Note: every value here is a machine-learned estimate of the named method's result; none was calculated or measured. Some random noise has been added.

The value we adopt for the ML-estimated DFT-HSE06 pair binding energy (neutral pair from neutral constituents, positive = bound) of a palladium–iron defect pair (Pdᵢ–Fe_Si) in Si is 1.4 eV.
The short answer is that the ML-estimated r2SCAN+rVV10 separation energy per unit area (after relaxation, impurity kept on the side that minimizes the energy) for Al(111) on Zr-terminated ZrB2(0001) (aluminium diboride type) with Mg impurities at 6.6e14 cm⁻² where the two meet (remark: this method has passed no lab check, and failed one on pairs that react) is 2.70 J/m2.
The binding energy (positive if they attract) (between neutral defects) that ML-estimated DFT-HSE06 assigns to the complex formed by a Se vacancy and an O-on-Se substitution in 2H-WSe2 is 0.1 eV.
ML-estimated DFT-r2SCAN puts the energy of segregation (dopant at the optimal interface site minus dopant in the semiconductor) for Zn at an interstitial site located at the Si(001)/Tl (hcp) boundary (remark: an idealized interface) at -1.53 eV.
Note on the W interstitial held at a cluster of two Mg substituted next to a vacancy in diamond-cubic Ge (Fd-3m): interstitial trapping energy (energy before capture minus energy after, neutral charge states throughout) with ML-estimated DFT-HSE06 is 2.59 eV.
In this work, the best-site segregation energy (interface minus semiconductor interior) for an interstitial Ta atom at the interface that SiGe(110) forms with C49-TiSi2 (remark: an idealized interface) at the ML-estimated DFT-r2SCAN level is about -2.46 eV.
Evaluating the relaxed work of separation (cost per unit area of detaching the film, with the impurity on the more favourable face) for a film of Al(001) on TiSi2(001) (C49 structure) with 6.3 atoms of N per square nanometre at the interface (remark: not checked against measurements) with ML-estimated DFT-r2SCAN gives 1.64 J/m2.
With the ML-estimated DFT-HSE06 functional, the E_bind (neutral pair from neutral constituents, energy cost of separating the pair) for the S-Br pair (S_P–Br_P) in 3C-gallium(III) phosphide works out to about 0.35 eV.
For a dopant-vacancy complex of composition B2AsV in Ge (germanium), ML-estimated DFT-HSE06 gives the total binding energy (neutral cluster relative to all its separate neutral parts, positive if bound) as 1.8 eV.
In this work, the overall cluster binding energy (all species neutral, positive when more stable than the fully separated parts) for a vacancy decorated with one Ge and two As on adjacent substitutional sites in diamond cubic Si (Fd-3m) at the ML-estimated DFT-HSE06 level is 4.02 eV.
When interstitial Nb sitting between the Cr film and the SiGe(001) surface (remark: an idealized interface) is treated with ML-estimated DFT-r2SCAN, the best-site segregation energy is -2.1 eV.
